These calculated values have been blurred a little, so none is exact.

As for the cubic cadmium selenide (111)A/rhombohedral Bi2Te2S(0001) heterojunction, the conduction band offset of the film with respect to the substrate with approximate r2SCAN+rVV10 with HSE06 band edges comes out at about 1.4 eV.
The short answer is that the approximate r2SCAN with HSE06 band edges p-type Schottky barrier for the dimolybdenum carbide/AlGaN2(0001) contact (remark: this method failed its lab check) is about 1.77 eV.
Q: What is the approximate r²SCAN energy on the Al site in the first atomic layer of In0.5Al0.5P relative to the main interface site for Cd replacing Al, Ga or In at the interface of In0.5Al0.5P grown on (001) In0.5Ga0.5P (1.55×10¹⁴/cm²)? A: 0.01 eV.
We consider the yttrium-vacancy pair (Y(Sn)–Va(O)) in alpha-tin monoxide (P4/nmm) (remark: Y_Sn–v_O(+1) has rearranged away from the named sites), for which the approximate HSE binding energy (positive = bound) for neutral pair from neutral constituents is about 0.1 eV.
